Within ML-r2SCAN meta-GGA, largely disordered RuSr on amorphous HfO2 with 2 O/nm² between them (remark: a learned potential made the glass) is found to have a rigid work of separation of 3.21 J/m^2.
Within ML-HSE06 hybrid DFT, Hf incorporated on the Er sublattice (HfEr) in Er(OH)Se (space group P6₃mc) (remark: further charges may be stable; 4f levels left out) is found to have a (+/0) thermodynamic transition level above the valence band edge of 2.82 eV.
Within ML-r2SCAN+rVV10 with HSE06 band edges, P4mm BaTiO3(110) on P63/mmc MoTe2(0001) is found to have a valence band offset of BaTiO₃ with respect to MoTe₂ of -1.91 eV.
Zn vacancy in ZnSiAsSb (space group Cc) (in the growth that favours it most) was studied in ML-r2SCAN with HSE06 band edges (remark: further charges may be stable), where its energy of defect formation with the Fermi level at the gap centre equals 0.95 eV.
Within ML-r2SCAN meta-GGA, Na₂SrIn₃TeP₆ (space group P321) is found to have a shear modulus of elasticity of 19.3 GPa.
Mo incorporated on the Cd sublattice (MoCd) in ordered CdTe₀.₅Se₀.₅ (space group I-42d) was studied in ML-HSE06 hybrid DFT (remark: further charges may be stable), where its (+/0) thermodynamic transition level above the valence band edge equals 0.99 eV.
Sm2Tc2O7 (space group Fd-3m) was studied in ML-r2SCAN+U (remark: 4f levels left out), where its predicted band gap equals 1.62 eV.
CaH2C6SO4 (space group P4/m) was studied in ML-HSE06 hybrid DFT, where its predicted band gap equals 4.10 eV.